Surrogate-model predictions for materials that may not exist (not first-principles results).

Compound  Space group  Functional  Bulk elastic modulus [GPa]
TiTa2C3RuOs2Sn  P4/nmm  ML-DFT-r2SCAN  269